Surrogate-model predictions

1. 4H-SiC, Cl_Si-Ga_Si pair: ML-estimated HSE06 binding energy (positive if they attract) (Cl_Si(-1) + Ga_Si(-1) → Cl_Si–Ga_Si(-2)) -0.09 eV
2. orthorhombic Si2N2O, first-neighbour pair formed by the Cl interstitial and O at an interstitial site: ML-predicted HSE06 binding energy with pair and constituents neutral 1.61 eV
3. cubic BAs (F-43m), Li on B's site next to a vacancy of As: ML-estimated HSE06 binding energy (positive if they attract) (Li_B(-2) + v_As(0) → Li_B–v_As(-2)) 2.01 eV
4. bulk 2H-WS2, Re_W-Mn_i pair: ML-predicted HSE06 binding energy of the pair in charge state 0 0.79 eV
5. h-BN, substitutional Si on the B sublattice beside substitutional As on the N sublattice: surrogate HSE06 binding energy (positive if they attract) (As_N(0) + Si_B(0) → As_N–Si_B(0)) 0.77 eV
6. cubic In2O3, one Ca atom in place of a host In atom directly beside Mo occupying one In site: surrogate HSE06 fixed-charge binding energy (q = +2) 1.37 eV
7. rutile TiO2, C_Ti-Sc_Ti complex: ML-estimated HSE06 binding energy for all-neutral constituents 0.55 eV
8. zinc-blende SiGe, Mg_Si-Mn_i pair, an ordered alloy: estimated HSE06 charge-neutral pair binding energy 2.17 eV
9. HfSiO4 (I41/amd), Na_Hf-V_O complex: surrogate HSE06 E_B (neutral) 6.52 eV
10. monoclinic HfO2 (P21/c), 1NN complex of substitutional I on the O site with the N interstitial: ML-HSE06 defect-pair binding energy for I_O(+1) + N_i(-1) → I_O–N_i(0) 0.65 eV
11. wurtzite AlN, Fe_Al-Sr_Al complex: ML-predicted HSE06 Fermi-level-dependent binding energy at mid-gap 0.24 eV
12. zinc-blende GaP, interstitial C next to interstitial Ga: ML-estimated HSE06 Fermi-level-dependent binding energy at the valence band's top 0.49 eV
13. HfZrO4 (Pc), complex of a Mg_Hf substitution and Ti substituting for Zr, an ordered alloy: ML-HSE06 reaction energy gain for Mg_Hf(+1) + Ti_Zr(0) → Mg_Hf–Ti_Zr(+1) 0.37 eV
14. molybdenite (MoS2) (P63/mmc), complex of a Br_S substitution and yttrium on the molybdenum site: surrogate HSE06 binding energy for Br_S(+1) + Y_Mo(-2) → Br_S–Y_Mo(-1) 1.07 eV
15. silicon, Au in place of one Si atom paired with Pd at a Si site: surrogate HSE06 binding energy (positive if they attract) (between neutral defects) 1.51 eV
16. low quartz (SiO2), Cu_Si-F_O pair: ML-HSE06 binding energy (positive if they attract) (Cu_Si(-3) + F_O(+1) → Cu_Si–F_O(-2)) 4.89 eV